Estimates for ideal, clean interfaces

formula & functional & remark & interface separation energy [J/m²] \\
\hline
CrN(100)/PbTe(100) stack & surrogate r2SCAN+rVV10 & - & 0.7 \\
BaCl$_2$(001)/GeSe(100) stack & surrogate r2SCAN+rVV10 & - & 0.3 \\
Ru$_7$B$_3$(11-20)/Pt$_5$Se$_4$(001) stack & surrogate r2SCAN+rVV10 & - & 2.6 \\
Imma BaAg2(011) on I4/mmm Ca2ZnN2(001) & surrogate r2SCAN+rVV10 & this method failed a lab check: work of separation & 0.7 \\
HfSi(001)/TiO$_2$(101) [I4$_1$/amd] stack & surrogate r2SCAN+rVV10 & this method failed a lab check: work of separation & 1.3 \\
P63/mmc Os(0001) on R-3m Sr2NI(10-14) & surrogate r2SCAN+rVV10 & this method failed a lab check: work of separation & 1 \\
P6/mmm YGa2(0001) on Fm-3m Rb2PbCl6(111) & surrogate r2SCAN+rVV10 & this method failed a lab check: work of separation & 3.5 \\
rhombohedral LaAlO$_3$(01-12)/HoN(100) stack & surrogate r2SCAN+rVV10 & - & 1.1 \\